Machine-learning estimates, not calculations

[estimated r²SCAN+rVV10] Fm-3m VN(100) on Pnma LaLuO3(001) (remark: this method failed a lab check: work of separation): work of separation = 1.43 J m-2
[estimated r²SCAN+rVV10] Tl(0001) deposited on X1 oxyorthosilicate-type La₂SiO₅(100) (remark: this method failed a lab check: a work of adhesion's change between two substrates): work of separation = 0.59 J m-2
[estimated r²SCAN+rVV10] Fm-3m Co2MnGa(110) on Fd-3m LaRh2(110): work of separation = 3.62 J m-2
[estimated r²SCAN+rVV10] Im-3m Ta(110) on Pnnm Zr2Se(100): work of separation = 3 J m-2
[estimated r²SCAN+rVV10] Pnma Sr2Ge(100) on R-3c GaF3(01-12): work of separation = 1.12 J m-2
[estimated r²SCAN+rVV10] Pt(001) on MgAl2O4(001) (spinel structure) (remark: this method failed a lab check: a work of adhesion's change between two substrates): work of separation = 1.13 J m-2
[estimated r²SCAN+rVV10] ErMg(110)/La₄Ti₃O₁₂(01-12) (remark: this method failed a lab check: work of separation): work of separation = 1.77 J m-2
[estimated r²SCAN+rVV10] Nb₃B₄(001)/CuInSe₂(110) (remark: this method failed a lab check: work of separation): work of separation = 2.41 J m-2